Approximate values from a learned model for real and hypothetical materials (not calculations).

With ML-r2SCAN+rVV10 with HSE06 band edges, we obtain for Fm-3m AcH2(110) on Cmc21 Bi2SiO5(100) (remark: this method failed a lab check) an n-type SBH of 0.73 eV. Calculations on cubic ZrB12 (110) on PbFCl-type BaHCl (001) with ML-r2SCAN+rVV10 with HSE06 band edges (remark: this method failed a lab check) yield an n-type SBH of 1.86 eV. Calculations on P63/mmc CrSb(10-10) on I41/amd Mg2NF(101) with ML-r2SCAN+rVV10 with HSE06 band edges (remark: this method failed a lab check) yield an n-type SBH of 2.09 eV. Calculations on tetragonal TiAl (101) on orthorhombic As2O5 (101) with ML-r2SCAN+rVV10 with HSE06 band edges (remark: this method failed a lab check) yield an n-type SBH of 0.15 eV. With ML-r2SCAN+rVV10 with HSE06 band edges, we obtain for Pnma IrGe(001) on P4/nmm BaZrN2(001) (remark: this method failed a lab check) an n-type SBH of 0.25 eV. With ML-r2SCAN+rVV10 with HSE06 band edges, we obtain for trigonal Ta2C (0001) on grossite CaAl4O7 (100) (remark: this method failed a lab check) an n-type SBH of 1.36 eV. Calculations on orthorhombic CaAg (001) on cubic CaO (100) with ML-r2SCAN+rVV10 with HSE06 band edges (remark: this method failed a lab check) yield an n-type SBH of 1.55 eV. With ML-r2SCAN+rVV10 with HSE06 band edges, we obtain for hexagonal Zr (10-11) on trigonal BaSb2O6 (10-11) (remark: this method failed a lab check) an n-type SBH of 0.29 eV. With ML-r2SCAN+rVV10 with HSE06 band edges, we obtain for hexagonal WC (10-10) on PbFCl-type LaSF (001) (remark: this method failed a lab check) an n-type SBH of 0.03 eV. Calculations on cubic Laves phase PrPt2 (111) on cubic AlP (110) with ML-r2SCAN+rVV10 with HSE06 band edges (remark: this method failed a lab check; 4f levels left out) yield an n-type SBH of 0.72 eV. Calculations on hexagonal Hf (10-10) on orthorhombic In4Se3 (010) with ML-r2SCAN+rVV10 with HSE06 band edges (remark: this method failed a lab check) yield an n-type SBH of 0.04 eV. Calculations on cubic LaCd (111) on trigonal MgO2H2 (0001) with ML-r2SCAN+rVV10 with HSE06 band edges (remark: this method failed a lab check) yield an n-type SBH of 1.10 eV. Calculations on hexagonal Zn (10-10) on cubic SrO (100) with ML-r2SCAN+rVV10 with HSE06 band edges (remark: this method failed a lab check) yield an n-type SBH of 1.89 eV. With ML-r2SCAN+rVV10 with HSE06 band edges, we obtain for R3m NiS(11-20) on P63mc InN(10-10) (remark: this method failed a lab check) an n-type SBH of -0.63 eV. Calculations on P-6m2 WC(10-10) on R3m Sb2TeSe2(0001) with ML-r2SCAN+rVV10 with HSE06 band edges (remark: this method failed a lab check) yield an n-type SBH of 0.22 eV. Calculations on cubic YMg (110) on pyrite-type RuTe2 (111) with ML-r2SCAN+rVV10 with HSE06 band edges (remark: this method failed a lab check) yield an n-type SBH of -0.41 eV.